Task: estimate the ML-r2SCAN+rVV10 result for TlLaP2Se6 (space group P21).
Answer: estimated minimum direct band gap with spin-orbit coupling 1.9 eV

Task: estimate the ML-HSE result for rhombohedral ordered Na₀.₆Rb₀.₄I (space group R3̄m).
Answer: estimated minimum direct band gap with spin-orbit coupling 4.4 eV

Task: estimate the ML-r2SCAN+rVV10 result for monoclinic K₆Te₂Sb₃ (space group C2/c).
Answer: estimated minimum direct band gap with spin-orbit coupling 0.5 eV

Q: What does ML-r²SCAN give for tetragonal CsCdIBr₂ (space group P4/mmm)?
A: The estimated minimum direct band gap with spin-orbit coupling is 1.1 eV.

Q: What does ML-GW (G0W0@r2SCAN) give for orthorhombic PoSbSe (space group Pca2₁)?
A: The estimated minimum direct band gap with spin-orbit coupling is 0.7 eV.

Q: What does ML-HSE give for monoclinic LiAgThO₃ (lithium silver thorium oxide) (space group C2/m)?
A: The estimated minimum direct band gap with spin-orbit coupling is 3.7 eV.

Q: What does ML-HSE give for monoclinic SbH₃C₅BrO₃ (space group P2₁/m)?
A: The estimated minimum direct band gap with spin-orbit coupling is 3.0 eV.

Task: estimate the ML-GW (G0W0@r2SCAN) result for tetragonal PdAu₂F₁₂ (palladium gold fluoride) (space group P4̄m2).
Answer: estimated minimum direct band gap with spin-orbit coupling 3.1 eV